Estimated by a model fitted to DFT

When the vanadium interstitial next to Hf-site Al in HfO2 (Pca21) is calculated with ML-predicted HSE06 hybrid DFT, the E_b (Al_Hf⁻¹ + vanadium_i⁻³ → (Al_Hf-vanadium_i)⁻⁴, energy released on pairing) is 0 eV. When Si at a site normally held by Sc paired with the Zn_Sc substitutional defect at nearest-neighbour distance in cubic Sc2O3 (Ia-3) is calculated with estimated HSE06, the binding energy of the +1 complex is 0.6 eV. We ran ML-estimated HSE06 on Ca on Al's site next to interstitial F in α-Al2O3 (R-3c) and found that its binding energy associated with Ca_Al(0) + F_i(+1) → Ca_Al–F_i(+1) is 1.15 eV. When a nearest-neighbor pair of Na replacing a Si atom and Ge replacing a Si atom in 4H-SiC (P63mc) is calculated with surrogate HSE06, the binding energy with the Fermi level at mid-gap is -0.05 eV. We ran estimated HSE06 on the Sc_Hf-Mn_i pair in HfZrO4 (Pc) (an ordered alloy) and found that its binding energy at E_F = the conduction band's bottom is -0.06 eV. We ran surrogate DFT-HSE06 on a defect pair of a sodium interstitial defect and a vanadium interstitial defect in diamond cubic Si (remark: shallow levels aren't counted) and found that its trap level E_t − E_v (2+/+) is 0.57 eV. We ran ML-estimated r2SCAN on migration of interstitial Cr in ZrO2 (P21/c) (monoclinic, charge +2) and found that its migration barrier is 2.7 eV. When interstitial Fe next to interstitial Li in wurtzite AlN (P63mc) is calculated with ML-HSE06, the binding energy (positive if they attract) (Fe_i(+2) + Li_i(+1) → Fe_i–Li_i(+3)) is -0.86 eV. When Mg at a site normally held by Ga paired with substitutional Y on the Ga site at nearest-neighbour distance in wurtzite GaN (P63mc) is calculated with ML-HSE06, the binding energy of the complex formed via Mg_Ga(0) + Y_Ga(0) → Mg_Ga–Y_Ga(0) is 0.08 eV. When a single Fe atom replacing Ga with Hf substituting for Ga as its nearest neighbour in β-Ga2O3 is calculated with ML-predicted HSE06, the stabilization energy of the pair in Fe_Ga(0) + Hf_Ga(+1) → Fe_Ga–Hf_Ga(+1) is 0.06 eV. We ran estimated HSE06 on a complex of Ti on the Hf site and a Be_i interstitial in hafnon, HfSiO4 (remark: shallow levels aren't counted) and found that its +2/+1 level below the conduction band minimum is 4.67 eV. We ran surrogate HSE06 on Mg on In's site next to interstitial N in crystalline InGaZnO4, with Ga and Zn ordered in rows and found that its energy lowering upon pairing, Mg_In(-1) + N_i(-1) → Mg_In–N_i(-2) is -0.28 eV.